- Ni2P contact to H-terminated diamond (111): ML-r2SCAN with HSE06 band edges (remark: this method failed a lab check) n-SBH 4.85 eV
- Co2Si contact to Si (001), with segregated Cl: ML-r2SCAN with HSE06 band edges (remark: this method failed a lab check) n-SBH 0.62 eV
- YNi contact to c-BN (001): ML-r2SCAN with HSE06 band edges (remark: this method failed a lab check) n-SBH 3.48 eV
- Zn on SiGe(110): ML-r2SCAN with HSE06 band edges (remark: this method failed a lab check) n-SBH 0.81 eV
- YZn contact to 3C-SiC (001): ML-r2SCAN with HSE06 band edges (remark: this method failed a lab check) n-SBH 0.40 eV
- V3Pt on CdS(0001): ML-r2SCAN with HSE06 band edges (remark: this method failed a lab check) n-SBH -0.17 eV
- ScSn2 contact to AlN (000-1): ML-r2SCAN with HSE06 band edges (remark: this method failed a lab check) n-SBH 1.99 eV
- Yb3Si5 on H-terminated diamond(110): ML-r2SCAN with HSE06 band edges (remark: this method failed a lab check) n-SBH 4.26 eV
- PdCu contact to F-terminated diamond (001): ML-r2SCAN with HSE06 band edges (remark: this method failed a lab check) n-SBH 1.58 eV
- RuSb contact to SiGe (001): ML-r2SCAN with HSE06 band edges (remark: this method failed a lab check) n-SBH 0.74 eV
- V3Si contact to InAs (001): ML-r2SCAN with HSE06 band edges (remark: this method failed a lab check) n-SBH -0.32 eV
- MoN on 3C-SiC(001): ML-r2SCAN with HSE06 band edges (remark: this method failed a lab check) n-SBH 0.29 eV